Neural-network predictions for materials that may not exist (not first-principles results):

* MgFe2O3 (Cmcm): ML-r2SCAN+U and HSE06 ε_inf 4.31
* HfP2O6 (Pa-3): ML-HSE06 with spin-orbit coupling where it matters, over all directions conduction-band effective mass 1.54 m0
* Zn (0001)/antifluorite-structured Li2O (111) interface: ML-r2SCAN+rVV10 with HSE06 band edges Ec − EF at the interface 4.47 eV
* InGaAs2 (110)/Pt3Te4 interface: ML-r2SCAN with HSE06 band edges (remark: this method failed a lab check) Ec − EF at the interface 0.15 eV